Surrogate-model predictions for known or invented materials (not simulated directly)

YMoN₃ (C2/c), tin-on-yttrium substitution (Sn_{Y}) by ML-HSE06 (remark: further charges may be stable) -> trap level Et − Ev (-/0) 2.0 eV